Machine-learning estimates, not calculations

{"formula": "cubic perovskite RbCaF₃(100)/cubic Ge(100) junction", "xc": "ML-predicted r2SCAN+rVV10", "work of separation per unit area [J/m²]": 0.44}
{"formula": "orthorhombic Ti₉Se₂(100)/rhombohedral NaYS₂(0001) junction", "xc": "ML-predicted r2SCAN+rVV10", "remark": "this method failed a lab check: work of separation", "work of separation per unit area [J/m²]": 0.78}